Estimated by a model fitted to DFT

## 3C-SiC, complex formed by C-site Bi and Si-site Zr (BiC–ZrSi)
ML-predicted DFT-HSE06 results
remark: shallow levels aren't counted
(2+/+) level relative to the valence band maximum: 0.36 eV

## low quartz (SiO2), complex formed by O-site F and K at an interstitial site (F_O–K_i)
ML-estimated DFT-HSE06 results
complex binding energy (isolated defects minus complex) for F_O (q = -1) + K_i (q = +1) -> (F_O-K_i) (q = 0): 1.78 eV

## beta-Si3N4 (space group P63/m, #176), complex formed by N-site O and Si-site Ta (ON–TaSi)
ML-predicted DFT-HSE06 results
complex binding energy (isolated defects minus complex) for neutral defects: 2.18 eV

## ZrSiO4 (space group I41/amd, #141), complex formed by O-site N and Zr-site Sn (NO–SnZr)
ML-DFT-HSE06 results
remark: shallow levels aren't counted
(−/3−) level's depth below the conduction band minimum: 0.86 eV

## β-Ga2O3 (space group C2/m), In on Ga's site next to Nb on Ga's site
estimated DFT-HSE06 results
remark: shallow levels aren't counted
(+/0) level relative to the valence band maximum: 3.59 eV

## CuAu-I ordered In0.5Ga0.5As (space group P-4m2, #115), complex formed by Ga-site Sc and As-site Se (ScGa–SeAs), an ordered alloy
ML-estimated DFT-HSE06 results
complex binding energy (isolated defects minus complex) for Fermi level at the conduction band minimum: 0.17 eV

## wurtzite GaN (space group P63mc), Ge on Ga's site next to Mo on Ga's site
ML-predicted DFT-HSE06 results
complex binding energy (isolated defects minus complex) for Ge_Ga (q = +1) + Mo_Ga (q = 0) -> (Ge_Ga-Mo_Ga) (q = +1): 0.06 eV

## wurtzite AlN (space group P63mc, #186), complex formed by Al-site Si and Al-site Zn (SiAl–ZnAl)
ML-DFT-HSE06 results
complex binding energy (isolated defects minus complex) for Fermi level at the valence band maximum: 0.03 eV